Crystal	Functional	Remark	Barrier height ΦBn [eV]
V₂C/InAlAs₂ (001) stack	ML-r2SCAN with HSE06 band edges	this method failed a lab check	0.53